Surrogate-model predictions

α-Al2O3, Cl at an interstitial site next to Zn on the Al sublattice by ML-predicted HSE06 (remark: shallow levels aren't counted) => (+1/0) level measured from the valence band maximum 0.98 eV
monoclinic HfO2, Hf vacancy directly beside P at a site normally held by O by surrogate HSE06 => binding energy (attraction positive) for P_O(-1) + v_Hf(-4) → P_O–v_Hf(-5) 0.11 eV
4H-SiC (P63mc), vacancy of C next to interstitial vanadium (V, which isn't a vacancy) by surrogate DFT-HSE06 => pairing energy (> 0 is attractive) for EF at the VBM -0.72 eV